Estimated by a model fitted to DFT

{"compound": "HfO2", "space_group": "P21/c", "system": "Pd_i migration, monoclinic, neutral charge state", "method": "estimated r²SCAN", "migration barrier [eV]": 2.34}